monoclinic KAlP2H2CO10 in No. 6 | ML-HSE06 | predicted smallest same-k valence-to-conduction gap with SOC 7.38 eV
orthorhombic Ta2CdN4 in No. 63 | ML-r2SCAN | predicted smallest same-k valence-to-conduction gap with SOC 0.90 eV